SrSi$_{2}$O$_{5}$ (P$\bar{1}$, No. 2), at 300 kelvin by ML-r2SCAN meta-GGA -> lattice thermal conductivity κ$_{l}$ in the absence of isotopic disorder 5.2 W m⁻¹ K⁻¹
Ti12Al2GaSn (Pmmm) by ML-r2SCAN+rVV10 -> B$_{0}$ 117 GPa
K$_{2}$MnHfS$_{4}$ (P2/m, No. 10) by ML-r2SCAN meta-GGA -> effective mass of electrons 0.63 m_e
GeSb3S12 (Pmn21) by ML-r2SCAN+rVV10 -> formation enthalpy -0.16 eV per atom
CsMgP$_{3}$O$_{9}$ (P$\bar{6}$c2, No. 188), native Cs interstitial by ML-DD-RSH-CAM (remark: further charges may be stable) -> (+1/0) level relative to the valence band maximum 8.27 eV
amorphous Co$_{84}$Al$_{16}$ alloy by ML-r2SCAN meta-GGA (remark: a learned potential made the glass) -> density ρ 7.89 g/cm3
RbCr$_{2}$F$_{7}$ (P2/m, No. 10) by ML-r2SCAN+U -> predicted band gap E$_{g}$ 3.11 eV
Fm-3m Fe3Al(100) on Fm-3m PbTe(100) by ML-r2SCAN+rVV10 (remark: this method failed a lab check) -> separation work 1.81 J/m²
a-Si$_{0.48}$Al$_{0.27}$Sr$_{0.25}$O$_{0.24}$N$_{0.91}$ by ML-r2SCAN+rVV10 (remark: a learned potential made the glass) -> formation energy per atom -1.65 eV per atom
HoMoGa$_{3}$ (P6$_{3}$/mmc, No. 194) by ML-r2SCAN meta-GGA (remark: 4f levels left out) -> predicted band gap E$_{g}$ 0.00 eV
Na$_{8}$Mg$_{2}$Zn$_{2}$CdIn (P4/mcc, No. 124) by ML-r2SCAN meta-GGA -> shear elastic modulus 10.4 GPa
potassium tantalate/CaZr$_{x}$Ti$_{1-x}$O$_{3}$ (x = 0.5) heterostructure grown on NdGaO$_{3}$(001) by an ML model of a dielectric-dependent hybrid+SOC (remark: this method failed a lab check) -> valence band lineup (first layer measured from the second layer) -0.04 eV
KNaLi$_{2}$CdAs$_{2}$ (P2$_{1}$/m, No. 11), Pr at the Li position by ML-r2SCAN with HSE06 band edges (remark: further charges may be stable; 4f levels left out) -> (0/-1) level relative to the valence band maximum 1.39 eV
CoV2O6 (P21/c) by ML-r2SCAN+U -> B$_{0}$ 106 GPa
TmNiAl$_{2}$ (Cmcm, No. 63) by ML-r2SCAN meta-GGA (remark: 4f levels left out) -> predicted band gap E$_{g}$ 0.00 eV
Ba$_{3}$Hf$_{2}$O$_{5}$S$_{2}$ (R3c, No. 161) by ML-r2SCAN meta-GGA -> shear elastic modulus 57 GPa
Li$_{3}$ScHfO$_{5}$ (Cm, No. 8) by ML-GW (G₀W₀@r2SCAN) -> predicted band gap E$_{g}$ 6.90 eV
strontium titanate/La$_{0.5}$Bi$_{0.5}$Al$_{0.25}$Sc$_{0.75}$O$_{3}$ heterostructure grown on NaTaO$_{3}$(001) by an ML model of a dielectric-dependent hybrid+SOC (remark: this method failed a lab check) -> conduction band lineup (second layer measured from the first layer) 0.80 eV
zinc oxide (10$\bar{1}$0) contacted by scandium trialuminide (110) by ML-r2SCAN+rVV10 with HSE06 band edges (remark: this method failed a lab check) -> Schottky barrier height for electrons -0.12 eV
Ti3Lu on amorphous Al2O3 by ML-r2SCAN meta-GGA (remark: a learned potential made the glass) -> unrelaxed interfacial separation energy per unit area 4.05 J/m²
niobium, dilute Al solute by ML-r2SCAN meta-GGA -> solution energy referenced to the solute's elemental chemical potential -0.75 eV
a-Nb$_{0.6}$Y$_{0.4}$O$_{0.54}$N$_{1.04}$ by ML-r2SCAN+rVV10 (remark: a learned potential made the glass) -> density ρ 5.32 g/cm3
Na4Co3Ag2C6O18 (P1) by ML-r2SCAN+U -> effective mass (holes) 8.3 m_e
monolayer Bi2Te3 on Ag(111) by ML-r2SCAN+rVV10 -> unrelaxed separation energy per unit area 0.80 J/m²
Ca$_{2}$Mn$_{3}$FeB$_{2}$ (Pmc2$_{1}$, No. 26), (010)-oriented surface by ML-r2SCAN meta-GGA -> work function 2.82 eV
Mg$_{3}$Po$_{7}$S (R$\bar{3}$, No. 148), (0001)-oriented surface by ML-r2SCAN meta-GGA -> γ$_{surf}$ 0.11 J/m²
calcium oxide (100) grown on lead zirconate (001) by ML-r2SCAN+rVV10 (remark: this method failed a lab check) -> separation work 1.62 J/m²
quicklime (Fm$\bar{3}$m, No. 225), La at the Ca position, growth conditions most conducive to defect formation by ML-r2SCAN with HSE06 band edges (remark: further charges may be stable) -> energy of defect formation with the Fermi level at the gap centre -1.15 eV
Bi$_{5}$Sc$_{3}$O$_{12}$ (I$\bar{4}$3m, No. 217), at 300 kelvin by ML-r2SCAN meta-GGA -> lattice thermal conductivity κ$_{l}$ in the absence of isotopic disorder 1.29 W m⁻¹ K⁻¹
In2Te3 (R-3m), Te migration by the interstitial mechanism, path: the easiest by ML-r2SCAN+rVV10 on a learned potential's paths -> migration barrier 0.39 eV
TlBi$_{2}$ (P4/nmm, No. 129) by ML-r2SCAN meta-GGA -> formation enthalpy 0.04 eV per atom
Zn0.4375Mg0.5625S0.6875Te0.3125/InAs on GaAs(001) by ML-HSE06+SOC (remark: this method failed a lab check) -> valence band lineup (first layer measured from the second layer) -1.00 eV